Estimates, from a fitted model

Each compound, then its ML-estimated Young's modulus [GPa]
CeAl0.84Si1.16 128
Cr2O13Tl2V2Zr 91